In place of calculations or measurements, all entries below give a machine-learned model's estimate of what the named method would yield. Some random noise has been added.

The estimated DFT-HSE06 functional places the pairing energy (neutral defects, positive means attraction) for the Zr_i–Bi_Si complex in Si-I at 0.17 eV.
Modelling a complex of a Sn dopant on a Ge site and a Cd dopant on a Si site in zinc-blende Si₀.₅Ge₀.₅ (chemically ordered alloy) with estimated DFT-HSE06, one finds that the association energy (positive = bound) for neutral defects is about 0.1 eV.
Applied to an iron–sodium defect pair (Fe_i–Na_i) in Si, estimated DFT-HSE06 gives the binding energy E_b (neutral pair from neutral constituents, energy cost of separating the pair) as 1.11 eV.
The estimated DFT-HSE06 data give the binding energy (positive if they attract) (between neutral defects) for Be on Si's site next to Fe on Ge's site in zinc-blende SiGe (F-43m, an ordered alloy) as 0.40 eV.
Density functional theory with estimated DFT-HSE06 puts the binding energy (positive if they attract) (between neutral defects) for a vacancy of Si next to Al on Si's site in zinc-blende SiGe (F-43m, an ordered alloy) at 0.5 eV.
Q: What is the estimated DFT-HSE06 sequential binding energy (energy with which the preformed neutral cluster holds one further neutral interstitial) for an interstitial boron atom attached to a vacancy whose nearest neighbours include three C in diamond cubic Si (Fd-3m)? A: 4.29 eV.
